Surrogate-model predictions

- baddeleyite-type HfO$_{2}$, Zr replacing Hf neighboring As replacing O: ML-hybrid DFT (HSE06) (remark: shallow levels aren't counted) (+5/+3) transition level above the valence band 1.69 eV